Machine-learning estimates, not calculations

| formula | symmetry | case | theory | migration barrier [eV] |
|---|---|---|---|---|
| 3C-CSi | F-43m | zirconium diffusing interstitially, q=0 | ML-DFT-r2SCAN | 1.71 |
| ordered zinc-blende GeSi | F-43m | sulfur diffusing interstitially, q=+2 | surrogate DFT-r2SCAN | 1.28 |
| monoclinic O2Zr | P21/c | nitrogen diffusing interstitially, q=-1 | ML-estimated DFT-HSE06 | 2.06 |
| rutile GeO2 | P42/mnm | nitrogen diffusing interstitially, q=+2 | ML-estimated DFT-r2SCAN | 1.08 |
| fluorite-type CaF2 | Fm-3m | antimony diffusing interstitially, q=+5 | ML-DFT-r2SCAN | 3.03 |
| zinc-blende SeZn | F-43m | diffusion of the F_Se-V_Se complex, q=+3 | surrogate DFT-HSE06 | 1.59 |
| zinc-blende AsGa | F-43m | palladium diffusing interstitially, q=0 | estimated DFT-HSE06 | 0.37 |
| β-N4Si3 | P63/m | sulfur diffusing interstitially, q=+2 | ML-DFT-r2SCAN | 0.66 |
| zinc-blende AlAs | F-43m | diffusion of the Ga_Al-V_Al complex, q=-3 | ML-DFT-HSE06 | 1.95 |
| corundum Al2O3 | R-3c | carbon diffusing interstitially, q=+2 | ML-estimated DFT-r2SCAN | 3.28 |